The numbers that follow are not calculations or measurements: all are machine-learned estimates of what the specified method would give. Some random noise has been added.

When a single Se2In2V defect in Si-I is treated with ML-predicted HSE06, the total neutral-cluster binding energy is 8.09 eV.
[ML-predicted HSE06] The binding energy (positive if they attract) (between neutral defects) for a La–Cu defect pair (La_Ge–Cuᵢ) in Ge is 1.8 eV.
For the C interstitial trapped by a vacant site bordered by three Al in substitutional positions in diamond cubic Si (Fd-3m), the ML-predicted HSE06 incremental binding energy (separate cluster and interstitial minus the combined complex, all neutral) is about 5.5 eV.
In the case of an interstitial vanadium atom complexed with a substitutional germanium atom in diamond cubic elemental silicon, the binding energy for neutral defects (> 0 is attractive) from ML-predicted HSE06 is 0.6 eV.
Modelling the Cr_i defect held at a vacant site bordered by one Al in substitutional positions in Si with ML-predicted HSE06, one finds that the trap binding energy (last interstitial only, all species neutral, positive if trapped) is 2.4 eV.
Our ML-predicted HSE06 estimate of the association energy (neutral defects, positive means attraction) for a bismuth-on-silicon substitution next to a bromine-on-silicon substitution in zinc-blende SiGe (ordered alloy phase) is 1.32 eV.
The ML-predicted HSE06 value of the interstitial detachment energy (cost of moving the added interstitial far from the cluster, all species neutral) for Ge containing one Ta atom in an interstitial position attached to a monovacancy with two S substituted in its first shell is 2.7 eV.
Estimated total binding energy (fully separated minus clustered, neutral charge states throughout) for a cluster of one In and three S substituted next to a vacancy in Si-I (ML-predicted HSE06): about 9.4 eV.
Question: For the Au–Se complex (Au_{i}–Se_{Ge}) in Ge, what is the binding energy of the complex (neutral pair from neutral constituents, energy released on pairing) in ML-predicted HSE06? Answer: 0.90 eV.
Based on ML-predicted HSE06, the sequential binding energy (energy with which the preformed neutral cluster holds one further neutral interstitial) for an extra vanadium atom between lattice sites attached to a vacancy decorated with two Be on adjacent substitutional sites in diamond-cubic Ge is estimated at 2.6 eV.
In the ML-predicted HSE06 description of H on Ge's site next to interstitial Fe in zinc-blende SiGe (F-43m, an ordered alloy), the pair binding energy (neutral defects, > 0 is attractive) is 3.6 eV.
Applied to the vacancy-centred Zn2V cluster in α-Ge with an extra B atom between lattice sites attached (remark: all defects neutral), ML-predicted HSE06 gives the interstitial trapping energy as 4.46 eV.
We report the ML-predicted HSE06 E_bind for neutral pair from neutral constituents (energy cost of separating the pair) for the Sr–Ta complex (Sr_Ge–Ta_i) in diamond-cubic germanium (Fd-3m) as 2.23 eV.
Result for a hydrogen–antimony defect pair (H(i)–Sb(Ge)) in zinc-blende SiGe (atomically ordered alloy), ML-predicted HSE06 level, binding energy (> 0 is attractive) for neutral pair from neutral constituents: 0.16 eV.
The predicted pairing energy (neutral defects, isolated defects minus complex) for Br on Si's site next to In on Si's site in zinc-blende SiGe (F-43m, an ordered alloy), using ML-predicted HSE06, is 1.2 eV.
With ML-predicted HSE06, the complex binding energy (positive if bound) for neutral pair from neutral constituents for interstitial Li next to interstitial Na in diamond-cubic Ge (Fd-3m) is 0.8 eV.
ML-predicted HSE06 puts the binding energy (positive if they attract) (between neutral defects) for Ga replacing Si complexed with Sb replacing Ge in zinc-blende SiGe (ordered alloy structure) at 1.7 eV.
